A fitted model's guesses for known or invented materials

Task: estimate the ML-r2SCAN+rVV10 result for Ca$_2$HgSe$_3$ [Cc, monoclinic].
Answer: formation energy -1.40 eV per atom

Task: estimate the ML-HSE06 + spin-orbit coupling result for the interface of InAs$_{1-x}$Sb$_x$ (x = 0.1875) with CdSe$_{1-x}$Te$_x$ (x = 0.125) grown on ZnS$_{0.25}$Te$_{0.75}$(110) (remark: this method failed a lab check).
Answer: electron barrier from the first layer into the second 0.16 eV

Q: What does ML-r2SCAN with HSE06's shift give for amorphous Si–Ba–Al–O–N (24.7 at.% Si, 10.1 at.% Ba, 3.9 at.% Al, 53.4 at.% O and 8 at.% N) (remark: a learned potential made the glass; this method failed a lab check)?
A: The estimated Tauc gap is 5.54 eV.

Task: estimate the ML-DFT (r2SCAN) result for BaPt2S3 [P21].
Answer: shear modulus 20.9 GPa

Q: What does ML-r2SCAN with HSE06 band edges give for the Ti$_2$Ga/AlGaSb$_2$ (001) metal-semiconductor junction (remark: this method failed a lab check)?
A: The electron barrier is 0.52 eV.

Q: What does ML-HSE06 + spin-orbit coupling give for the interface of Al$_{0.3125}$Ga$_{0.6875}$As$_{0.75}$Sb$_{0.25}$ with GaAs$_{1-x}$Sb$_x$ (x = 0.5625) grown on InP(110) (remark: this method failed a lab check)?
A: The hole barrier from the first layer into the second is -0.31 eV.

Task: estimate the ML-r2SCAN+rVV10 result for MgZnSeS [P3m1, trigonal].
Answer: mean lattice thermal conductivity with one isotope of each element at 300 K by the Boltzmann equation in r2SCAN 16.9 W/(m K)

Task: estimate the ML-r2SCAN+rVV10 result for a CsSrNbS$_4$(20-1) slab [P2$_1$/m, monoclinic].
Answer: ionization energy 4.95 eV